These calculated values have been blurred a little, so none is exact.

For reference, the approximate HSE06 segregation energy (from the interior of In0.25Ga0.75As) for zinc substituted for gallium or indium at the interface between In0.25Ga0.75As and the GaAs(001) substrate (1.56 x 10^14 cm^-2) is 0.06 eV.
For the segregation energy (from the interior of Ge) for an interstitial Na atom at the GaAs-on-Ge(001) interface (1.55 x 10^14 cm^-2), the approximate r2SCAN value is -0.03 eV.
Based on approximate HSE06, the segregation energy (from the interior of Si) for In substituting for Ge or Si at the Si/Si0.75Ge0.25(001) interface (1.66 x 10^14 cm^-2) (remark: the alloy is an ordered stand-in) is estimated at -0.18 eV.
Our approximate HSE06 estimate of the segregation energy (from the interior of Si0.5Ge0.5) for B in place of Ge or Si at the interface of Si0.5Ge0.5 on Si(110) (1.19×10¹⁴ per cm²) (remark: the alloy is an ordered stand-in) is 0.2 eV.
The value we adopt for the approximate r2SCAN segregation energy (from the interior of In0.5Al0.5P) of germanium incorporated on aluminum, gallium or indium sites at the interface between In0.5Al0.5P and the In0.5Ga0.5P(001) substrate (0.78 x 10^14 cm^-2) is about 0.06 eV.
Going by approximate r2SCAN, the segregation energy (from the interior of Si0.75Ge0.25) for substitutional As on Ge or Si sites at the Si0.75Ge0.25/Si(110) interface (1.19 x 10^14 cm^-2) (remark: the alloy is an ordered stand-in) should be about 0.00 eV.
As for substitutional Al on Ge or Si sites at the Si0.5Ge0.5/Si(110) interface (1.19 x 10^14 cm^-2) (remark: the alloy is an ordered stand-in), the segregation energy (from the interior of Si0.5Ge0.5) with approximate HSE06 comes out at about 0.0 eV.
The approximate r2SCAN prediction for the segregation energy (from the interior of In0.5Ga0.5As) of tin incorporated on aluminum, gallium or indium sites at the interface between In0.5Al0.5As and the In0.5Ga0.5As(001) substrate (1.44 x 10^14 cm^-2) is about 0.0 eV.
Checked the approximate r2SCAN segregation energy (from the interior of Si0.5Ge0.5) for substitutional Bi on Ge or Si sites at the Si0.5Ge0.5/Si(111) interface (0.65 x 10^14 cm^-2) (remark: the alloy is an ordered stand-in) and got about 0.0 eV.
The approximate r2SCAN result for the segregation energy (from the interior of Si0.75Ge0.25) of B in place of Ge or Si at the interface of Si0.75Ge0.25 on Si(001) (0.84×10¹⁴ per cm²) (remark: the alloy is an ordered stand-in) is about 0.0 eV.
The segregation energy (from the interior of Al0.5Ga0.5As) that approximate r2SCAN assigns to Ge in place of Al or Ga at the interface of Al0.5Ga0.5As on GaAs(001) (1.56×10¹⁴ per cm²) is 0.05 eV.
